Estimates, from a fitted model

For each compound: ML-estimated thermal conductivity k [W/(m K)]; ML-estimated Vickers hardness [GPa]; ML-estimated mean atomic volume [Å³]
Bi0.81Sb0.19: 7.5, 0.235, 35
Nb₂O₃: 6.0, 15.4, 12.1
Al3PSe3: 2.7, 3.89, 23
Sn(BeSb)₂: 7.9, 4.07, 21
Cs3CaF5: 0.9, 0.92, 23
Ni₀.₂₄₂₅Eu₀.₀₀₇₅TiS₂: 1.6, 4.68, 17.5
YB₂ClO₄: 5.1, 6.0, 12.7
Cr₀.₉₆Ga₀.₀₄Se: 3.5, 2.66, 18.5